Approximate values from a learned model for known or invented materials

Task: estimate the ML-r2SCAN result for LaZrSc2Co5B3Os (space group R3m).
Answer: atomisation energy per atom including spin-orbit effects 5.56 eV atom⁻¹

Task: estimate the ML-r2SCAN result for the Co-Ni-Pd compound Co6NiPd (space group C2/m).
Answer: atomisation energy per atom including spin-orbit effects 4.53 eV atom⁻¹

Q: What does ML-r2SCAN give for KTaTeO6 (space group P-31c)?
A: The atomisation energy per atom including spin-orbit effects is 5.10 eV atom⁻¹.

Q: What does ML-r2SCAN+rVV10 give for rubidium yttrium scandium selenide (Rb2YScSe4) (space group P2/m)?
A: The atomisation energy per atom including spin-orbit effects is 4.54 eV atom⁻¹.

Q: What does ML-r2SCAN give for the Ta-V-Mo compound Ta6VMo (space group Cmm2)?
A: The atomisation energy per atom including spin-orbit effects is 6.98 eV atom⁻¹.

Q: What does ML-r2SCAN+rVV10 give for Cd8Si3Te5 (space group R-3m)?
A: The atomisation energy per atom including spin-orbit effects is 2.37 eV atom⁻¹.

Q: What does ML-r2SCAN give for TeAu4Al2 (space group P6_3/mmc)?
A: The atomisation energy per atom including spin-orbit effects is 3.58 eV atom⁻¹.

Task: estimate the ML-r2SCAN result for Si2GaIn (space group P4/mmm).
Answer: atomisation energy per atom including spin-orbit effects 3.31 eV atom⁻¹

Task: estimate the ML-r2SCAN+rVV10 result for lead indium chloride (PbIn2Cl8) (space group C2/m).
Answer: atomisation energy per atom including spin-orbit effects 2.87 eV atom⁻¹

Q: What does ML-r2SCAN+rVV10 give for Mg5O4(OH)F (space group P-3m1)?
A: The atomisation energy per atom including spin-orbit effects is 5.11 eV atom⁻¹.

Q: What does ML-r2SCAN+rVV10 give for AgSnSb2Te4 (space group P2/m)?
A: The atomisation energy per atom including spin-orbit effects is 2.71 eV atom⁻¹.

Task: estimate the ML-r2SCAN result for barium strontium fluoride (Ba6Sr2F) (space group P2_1/c).
Answer: atomisation energy per atom including spin-orbit effects 2.55 eV atom⁻¹